# Output of a DFT surrogate for possibly hypothetical materials (not first-principles results)

crystal  symmetry  theory  result
Ge₂Co₃Ag₂  R3m  ML-DFT (r2SCAN)  spin polarisation of current 57 %
Sr₉Dy₂₀In₃ (001) surface  P4/mmm  ML-DFT (r2SCAN)  tensile surface stress averaged over directions 0.38 N/m